Estimates, from a fitted model

Columns: ML-estimated bandgap [electron volts]; ML-estimated coefficient of thermal expansion [10⁻⁶ K⁻¹]; ML-estimated volume per atom V₀ [Å³]
Ba3LiPO6 5.52, 16.2, 15.31
Mo0.51W0.49S0.62Se1.38 1.68, 8.2, 19.53
BaLu2SnSe6 1.55, 12.2, 27.4
In6S6.3Te0.7 1.20, 14.4, 24.2
Eu2ZnSi2S6O 2.60, 10.3, 21.9
TiRb2I6 0.95, 38.0, 40.8
Li2Sc2GeS6 2.63, 12.4, 20.1
Bi2In6Ge3Pb5Se23 1.28, 12.6, 27.6
LaCsGeSe4 2.54, 19.0, 32.1
Fddd Cs2V0.8Ta0.2AgS4 1.82, 23.9, 30.9
AgIn3K2S6 2.28, 17.2, 26.3
Ba2MnAg1.86Se1.96S0.04O2 1.23, 15.9, 20.3
SrHgGeS4 3.01, 13.5, 24.6
Li4KGeAs3 1.26, 22.3, 20.5
EuRbAsSe4 (P21/m, monoclinic) 1.21, 23.1, 29.9
TiLu4S4O4 1.04, 10.3, 16.83
AlNbBa4Se8 1.80, 15.6, 30.1
Cs4HgSe3.6S0.4HO0.5 1.79, 28.7, 34.8
Nb3Pr3Zn2O14 3.59, 9.8, 12.91
SnCaLi2S4 2.99, 15.4, 21.2
NaCaPSe4 2.65, 20.8, 26.2
CdICl 4.20, 25.5, 30.4
PrYb3S5.1Se0.9 1.78, 12.1, 23.3
Rb2S5Sn2 2.41, 22.2, 28.7